Estimated by a model fitted to DFT

ML-predicted hybrid DFT (HSE06) gives the Sn-As pair (Sn_Zr–As_Zr) in m-zirconium oxide a binding energy of the complex for As_Zr[-3] + Sn_Zr[-2] -> (As_Zr-Sn_Zr)[-5] (> 0 is attractive) of -0.57 eV.

surrogate hybrid DFT (HSE06) predicts that C on B's site next to Cd on B's site in BN (F-43m) (remark: shallow levels aren't counted) has a (0/-2) defect level above the top of the valence band of 5.53 eV.